Machine-learning estimates, not calculations

Fd-3m LaRh2(100) on P6/mmm YB2(11-20) was studied in ML-predicted r2SCAN+rVV10, where its work of separation equals 3.12 J/m².
Within ML-predicted r2SCAN+rVV10, CuInSe2(101) [I-42d] deposited on IrAs3(110) [Im-3] is found to have a work of separation of 1 J/m².
Within ML-predicted r2SCAN+rVV10, P4/nmm LiOH(001) on R-3m MgCN2(01-12) is found to have a work of separation of 0.34 J/m².
Within ML-predicted r2SCAN+rVV10, TiIr3(111) [Pm-3m] deposited on LaRu2(111) [Fd-3m] is found to have a work of separation of 3.82 J/m².
Within ML-predicted r2SCAN+rVV10, BeS(110) [F-43m] deposited on CuI(110) [F-43m] is found to have a work of separation of 0.19 J/m².
ErAs(100) [Fm-3m] deposited on Pt3Ge(101) [I4/mcm] was studied in ML-predicted r2SCAN+rVV10, where its work of separation equals 2.24 J/m².
Pd3B(001) [Pnma] deposited on VIr3(100) [Pm-3m] was studied in ML-predicted r2SCAN+rVV10, where its work of separation equals 4.49 J/m².
TiGe2(010) [Fddd] deposited on CaI2(0001) [P-3m1] was studied in ML-predicted r2SCAN+rVV10 (remark: this method failed a lab check: work of separation), where its work of separation equals 0.22 J/m².
Within ML-predicted r2SCAN+rVV10, V2GaC(0001) [P63/mmc] deposited on NaYS2(10-14) [R-3m] (remark: this method failed a lab check: work of separation) is found to have a work of separation of 1.63 J/m².
Within ML-predicted r2SCAN+rVV10, CdS(0001)A [P63mc] deposited on KO(111) [Cmce] is found to have a work of separation of 0.44 J/m².
Within ML-predicted r2SCAN+rVV10, P4/nmm NdOBr(001) on I4/mmm Bi2O2Se(112) is found to have a work of separation of 0.26 J/m².
Within ML-predicted r2SCAN+rVV10, K2MgH4(001) [I4/mmm] deposited on As2Te3(001) [C2/m] is found to have a work of separation of 0.26 J/m².
LiPb(11-20) [R-3m] deposited on GeO2(100) [P42/mnm] was studied in ML-predicted r2SCAN+rVV10 (remark: this method failed a lab check: work of separation), where its work of separation equals 0.85 J/m².
P-6m2 WC(11-20) on Immm Nb3B4(101) was studied in ML-predicted r2SCAN+rVV10, where its work of separation equals 4.69 J/m².
Within ML-predicted r2SCAN+rVV10, P63/mmc Ti2InN(0001) on P4/nmm SrTiN2(001) (remark: this method failed a lab check: work of separation) is found to have a work of separation of 0.91 J/m².
Within ML-predicted r2SCAN+rVV10, PdCu3(110) [Pm-3m] deposited on FeAl6(100) [Cmcm] is found to have a work of separation of 3.98 J/m².